compound	symmetry	method	G-modulus [GPa]
CrTaN2	P63/mmc	ML-DFT-r2SCAN	194